A fitted model's guesses for materials that may not exist (not first-principles results).

When Zr(0001) on a Zr-terminated Zr2SnC(0001) (211 MAX type) substrate is calculated with ML-r2SCAN+rVV10 (remark: this method failed a lab check), the interface separation energy is 3.8 J m-2.
When amorphous S88Mg12 oxynitride with 6% N is calculated with an ML model of a learned potential, the mass density is 2.9 g/cm³.